Estimates, from a fitted model

Re: ML-estimated bulk modulus of CeCu2Si0.4Al1.6
It's 80 GPa.

In contrast, Li0.35InAg1.4Sb5.75Se11 has an ML-estimated E_g of 1.0 electron volts.